Approximate values from a learned model for known or invented materials (not calculations).

We ran ML-DFT (r2SCAN) on ScTl2Li2CsF8 (P-3m1) and found that its G-modulus is 15 GPa. We ran ML-DFT (r2SCAN) on intermetallic Ca4ZnPd5 (P4/mmm) and found that its plasma frequency ω_p is 4.5 eV. We ran ML-r2SCAN+rVV10 on amorphous 37SiO2–32ZrO2–31TiO2 (mol%) (remark: a learned potential made the glass) and found that its Young's modulus is 94 GPa. We ran ML-DFT (r2SCAN) on lanthanum zinc germanide (La2Zn3Ge) (F-43m) and found that its predicted bandgap is 0.0 eV. We ran ML-DFT (r2SCAN) on Ta6Mo5Ca (Immm) and found that its G-modulus is 63 GPa. When Cs2MgI4 (I4/mmm) is calculated with ML-r2SCAN+rVV10, the CBM effective mass is 0.4 m_e. When vanadium tungsten carbide (VW4C4) (P4/m) is calculated with ML-DFT (r2SCAN), the G-modulus is 199 GPa. We ran ML-r2SCAN+rVV10 with HSE06 band edges on Y3Ge4(001)/monoclinic HfO2(11-1) (remark: this method failed a lab check) and found that its φ_Bn is 1.2 eV.